Wherever a method is named below, the value is a machine-learned estimate of what it would give, not a calculation or measurement. Some random noise has been added.

Estimated HSE06 total binding energy (fully separated minus clustered, neutral charge states throughout) for the P2In2V cluster in diamond-cubic Ge (Fd-3m): 4.38 eV.
Estimated interface segregation energy for the S-on-Ge substitution sitting between the ZrGe2 film and the Ge (110) surface (remark: an idealized interface) (estimated r2SCAN): -2.9 eV.
Based on estimated r2SCAN, the relaxed film-substrate work of separation for an overlayer of NiAl (110) on TiO2-terminated SrTiO3 (001) with 11.0 atoms of S per square nanometre at the buried interface (remark: not checked against measurements) is estimated at about 0.0 J/m2.
For Sn (100) on Co-terminated CoSi (111) with 5.3e14 atoms/cm² of Mg trapped beneath the film (remark: this method has passed no lab check, and failed one on pairs that react), estimated r2SCAN+rVV10 gives the relaxed adhesion energy (work per area to split the interface, minimized over which surface keeps the impurity) as 1.9 J/m2.
In the case of the (Ag_i–Sb_S) defect complex in 2H-WS2, the binding energy (positive if they attract) (between neutral defects) from estimated HSE06 is about 0.7 eV.
The estimated HSE06 number for the binding energy of the complex (positive = bound) for neutral defects of substitutional Zn neighboring substitutional Mg (ZnSi–MgSi) in silicon (Si) is 1.5 eV.
In this work, the interfacial dopant segregation energy for an interstitial Cl atom where Ga2O3 meets Si (001) (remark: an idealized interface; a learned potential made the glass) at the estimated r2SCAN level is -2.9 eV.
The estimated r2SCAN relaxed work of separation (cost per unit area of detaching the film, with the impurity on the more favourable face) for an overlayer of Pd (001) on CaO (001) with an amount of P equivalent to 1/2 ML at the buried interface (remark: not checked against measurements) is 0.52 J/m2.
Estimated HSE06 | a defect pair of an As atom occupying an O lattice site and an Al interstitial in rhombohedral LaAlO$_3$ (R-3c) | association energy (energy cost of separating the pair) for neutral defects | about 5.18 eV
Within the estimated r2SCAN approximation, the relaxed film-substrate work of separation for Bi (0001) on Pd2Si (10-11) with 7.0e14 Zr atoms per square centimetre trapped beneath the film (remark: not checked against measurements) takes the value 1.9 J/m2.
When Sn at a site normally held by Si at the Si (111) face beneath a layer of Er (hcp) (remark: an idealized interface) is treated with estimated r2SCAN, the segregation energy (final minus initial energy as the dopant leaves the semiconductor interior for the best interface site) is -0.3 eV.
Estimated r2SCAN predicts the relaxed interfacial work of separation for the TiN (001)/NbB (010) boundary decorated with an amount of Cl equivalent to 0.44 ML (remark: not checked against measurements) to be 0.24 J/m2.
For the germanium–iron complex (Ge_Si–Fe_i) in elemental silicon, estimated HSE06 gives the binding energy (neutral pair from neutral constituents, positive = bound) as 0.12 eV.
For the Cu (001)/baddeleyite-structured HfO2 (-111) interface with Cl at a dose of 1.1e15 cm^-2 (remark: not checked against measurements), the estimated r2SCAN work of separation is 0.73 J/m2.
The estimated r2SCAN+rVV10 prediction for the work of adhesion (energy per area to part the interface into relaxed surfaces, leaving the impurity where the energy is lower) of a layer of Pt (111) on a substrate of SnO2 (101) with 1.2e15 atoms/cm² of H sandwiched between them (remark: this method failed a lab check: a work of adhesion's change between two substrates) is 0.8 J/m2.
